crystal	symmetry	system	theory	remark	result
amorphous Hf44N29Al27 oxide	-	-	ML-r2SCAN with HSE06's shift	a learned potential made the glass; this method failed a lab check	predicted Tauc bandgap Eg 4.30 eV
MgZrO3	R3c	interstitial H	an ML model of the study of a defect (r2SCAN, against HSE06's band edges)	further charges may be stable	E_form (mid-gap Fermi level, growth conditions favoring the defect) 0.95 eV